Neural-network predictions for materials that may not exist (not calculations)

ML-r2SCAN meta-GGA predicts that TaTi2AlSn3O12 (Fmm2, no. 42) has a r²SCAN bandgap excluding SOC of 1.77 eV.

ML-r2SCAN meta-GGA gives Ti3Ni4Sb2As2 (I-42m, no. 121) a r²SCAN bandgap excluding SOC of 0.67 eV.

ML-r2SCAN meta-GGA predicts that YInSi2O7 (C2, no. 5) has a r²SCAN bandgap excluding SOC of 4.50 eV.

ML-r2SCAN meta-GGA gives B4H7N8NaO3 (P-1, no. 2) a r²SCAN bandgap excluding SOC of 4.79 eV.